Estimated by a model fitted to DFT

According to ML-HSE06, a complex of S on the O site and Ti replacing a Si atom in orthorhombic Si2N2O (remark: shallow levels aren't counted) has a position of the +1/0 level above the VBM of 1.06 eV.

According to ML-HSE06, iron on the hafnium site paired with a Sc_Hf substitution in monoclinic HfO2 has a binding energy (attraction positive) for Fe_Hf(+1) + Sc_Hf(+1) → Fe_Hf–Sc_Hf(+2) of 0.17 eV.

According to estimated HSE06, C on O's site next to Y on Hf's site in HfSiO4 (space group I41/amd) (remark: shallow levels aren't counted) has a distance of the +5/+3 level below the conduction band of 5.16 eV.

At the estimated HSE06 level, substitutional N on the O sublattice next to a Be atom at an interstitial site in bixbyite Sc2O3 (remark: shallow levels aren't counted) shows a position of the +4/+1 level above the VBM of 1.14 eV.

At the ML-predicted HSE06 level, zinc replacing a zirconium atom paired with a zinc atom occupying a zirconium site in monoclinic ZrO2 shows a complex binding energy, Zn_Zr(0) + Zn_Zr(0) → Zn_Zr–Zn_Zr(0) of 1.38 eV.

According to ML-predicted HSE06, Be substituting for Si next to Sb substituting for Si in diamond cubic Si has a defect-pair binding energy for Be_Si(-2) + Sb_Si(+1) → Be_Si–Sb_Si(-1) of 1.14 eV.

According to surrogate r2SCAN, Hf atom at an interstitial site, q = +1 in WSe2 (space group P63/mmc) (bulk 2H) has a migration barrier of 1.87 eV.

According to ML-predicted HSE06, Ga replacing a Mg atom paired with S replacing an O atom in MgO (space group Fm-3m) has a fixed-charge binding energy (q = +1) of 0.44 eV.

At the estimated HSE06 level, Na on Ga's site next to Te on P's site in zinc-blende GaP (space group F-43m) (remark: shallow levels aren't counted) shows a 0/-1 thermodynamic level (from VBM) of 0.3 eV.

At the ML-predicted HSE06 level, a nearest-neighbor pair of Ta at a La site and a Ge atom occupying a La site in hexagonal La2O3 (space group P-3m1) shows a complex binding energy for total charge +1 of 0.66 eV.

According to ML-HSE06, the Be_Si-S_C complex in 3C-SiC (remark: shallow levels aren't counted) has an energy of the +1/0 transition below the conduction band bottom of 2.08 eV.

At the surrogate HSE06 level, calcium at an aluminum site next to substitutional scandium on the aluminum sublattice in wurtzite AlN shows a binding energy in the neutral charge state of 0.01 eV.

According to ML-HSE06, a complex of a vacancy on the Si site and a K_i interstitial in α-quartz SiO2 (remark: shallow levels aren't counted) has a ε(-1/-2) above the valence band maximum of 4.85 eV.

According to ML-estimated HSE06, a complex of Nb substituting for Ga and a H_i interstitial in monoclinic Ga2O3 has a binding energy, neutral complex from neutral partners of 0.12 eV.

At the ML-predicted HSE06 level, a Zn_Hf substitution next to a Li_i interstitial in HfZrO4 (space group Pc) (an ordered alloy) (remark: shallow levels aren't counted) shows a +1/0 charge-state transition energy above the VBM of 0.93 eV.

At the ML-predicted HSE06 level, Sc on Ga's site next to Ta on Ga's site in wurtzite GaN (space group P63mc) (remark: shallow levels aren't counted) shows a position of the +2/+1 level above the VBM of 2.44 eV.

At the ML-estimated HSE06 level, the Hf-on-Ti substitution in the first coordination shell of C on the O sublattice in rutile TiO2 shows a neutral binding energy of -0.15 eV.

According to estimated r2SCAN, Mn on Si moving with a neighbouring V_Si in CoSi2 (space group Fm-3m) (fluorite-type) has a migration enthalpy of 1.89 eV.

According to estimated HSE06, a complex of Al replacing a Ge atom and C substituting for O in α-quartz GeO2 (space group P3121) has a binding energy for E_F pinned at the host's own trapped hole's level of 4.21 eV.

According to surrogate HSE06, the Zr_Si-Co_i pair in zinc-blende SiGe (an ordered alloy) has a binding energy, neutral complex from neutral partners of 0.29 eV.

At the estimated r2SCAN level, Cr(i) with charge +3 in β-Si3N4 shows a migration barrier of 0.53 eV.

At the estimated HSE06 level, the Co_i-Fe_i pair in BN (space group F-43m) shows a binding energy (positive if they attract) (Co_i(-1) + Fe_i(0) → Co_i–Fe_i(-1)) of 1.36 eV.

According to ML-predicted HSE06, substitutional Be on the Al site adjacent to an interstitial Mn atom in α-Al2O3 has a binding energy (positive if they attract) (between neutral defects) of 5.49 eV.

At the estimated HSE06 level, Ta on Ga's site next to interstitial K in zinc-blende GaSb shows a binding energy with the Fermi level at the valence band's top of 0.14 eV.